Estimates, from a fitted model

# ML-estimated fundamental gap [eV]; ML-estimated T_m [kelvin]
Ca₂Cu₂B₄O₁₀ is 2.99 1500
Si₂.₆Hf₀.₄N₄ is 4.88 2200
KTiV₀.₀₅As₀.₉₅O₅ is 3.10 1300
Se₄SrZn₃ is 2.61 1400
Ag₃Rb₂Sb₃O₇ is 2.69 890
Li3As0.12Sb0.88S3 is 2.66 900
Ca₂.₇₂Ce₁.₂₈Bi₃ is 0.22 1600
Sn₂Al₂Sr₂O₉ is 4.48 2000
LuTaCu2O6 is 2.36 1900
Hg₃Gd₂Sb₄S₁₆ is 1.81 970
Ba₀.₈₄Gd₀.₁₆IrO₃ is 0.40 1700
SnCuCsTe₃ is 0.56 850
Ag3GaSe4 is 0.98 950
BaMg0.94Co0.06F4 is 5.76 1200
C0.92Zr0.08H6NSnI3 is 1.13 510
Fm3̄m Pb₀.₈Zn₀.₂Te₀.₅₅Se₀.₃₅S₀.₁ is 0.69 1000
Fd-3m CsTaMoO6 is 3.20 1600
P4₂/nbc NaYW₄O₁₀ is 1.16 1900
Sr₅Nb₃.₉₆Ru₀.₀₄O₁₅ is 3.80 1900
Ga₀.₈Y₀.₂N is 3.18 2000
K₁.₈₈Rb₀.₁₂Se is 2.08 1100
Ti₂Ag₂Ge₂O₇ is 2.22 1300
Pbca Cd₀.₀₂Cu₀.₉₈PC₂O₆ is 3.22 740
Zr0.95CaB2Pt0.05O6 is 4.70 1800